Estimates for ideal, clean interfaces

formula, theory, remark, work per unit area to separate the interface into two free surfaces [J/m²]
cubic C(110)/tetragonal TlAlF₄(001), ML-predicted r²SCAN+rVV10, -, 0.4
monoclinic TaAs₂(101̄)/tetragonal TiSb₂(101), ML-predicted r²SCAN+rVV10, -, 1.6
fcc Pt(100)/tetragonal PbTiO₃(210), ML-predicted r²SCAN+rVV10, this method failed a lab check: work of separation, 1.8
1T-PtTe₂(0001)/hexagonal TaSi₂(101̄1), ML-predicted r²SCAN+rVV10, -, 1.2
Fm-3m ThN(111) on Pna21 CdP2(100), ML-predicted r²SCAN+rVV10, this method failed a lab check: work of separation, 1.8
P63/mmc Zr(10-10) on Immm Na2PtO2(011), ML-predicted r²SCAN+rVV10, this method failed a lab check: work of separation, 2.1
Pm-3m ZrRh3(100) on Fd-3m C(111), ML-predicted r²SCAN+rVV10, this method failed a lab check: work of separation, 5.2
tetragonal Ti₂N(110)/tetragonal PdHg(110), ML-predicted r²SCAN+rVV10, -, 3.2
cubic MgAg(110)/orthorhombic NiFe₂O₄(100) [spinel (110)], ML-predicted r²SCAN+rVV10, this method failed a lab check: work of separation, 2
orthorhombic W₂C(010)/orthorhombic Nb₅B₆(010), ML-predicted r²SCAN+rVV10, -, 5.1
cubic SrTiO₃(100)/defect chalcopyrite ZnAl₂Se₄(001), ML-predicted r²SCAN+rVV10, -, 1.5
C40 TaGe₂(101̄1)/cubic MgS(100), ML-predicted r²SCAN+rVV10, this method failed a lab check: work of separation, 0.6